{"formula": "Ga5As3S3", "sg": "Pmm2", "xc": "ML-r²SCAN", "static relative permittivity": 11.2}
{"formula": "As1 Ba1 Ga1", "sg": "C2/m, monoclinic", "case": "neutral Va_As, arsenic chemical potential at its upper limit", "xc": "ML-r²SCAN", "ΔEf [eV]": 2.49}